Formula, Symmetry, Functional, Static dielectric constant
K2ZrI6O18, R-3, ML-DFT (r2SCAN), 14.8
WTa11La6CsO40, P-1, ML-DFT (r2SCAN), 19.5
ZnAlSbTe, R3m, ML-r2SCAN and r2SCAN+rVV10, 11.2
MgTiPbO4, C2/c, ML-r2SCAN+U and HSE06, 26.9